Surrogate-model predictions

We ran estimated HSE06 on the Ba_Hf–P_O center in monoclinic HfO₂ (remark: shallow levels aren't counted) and found that its ε(3+/1+) − Ev is 2.58 eV.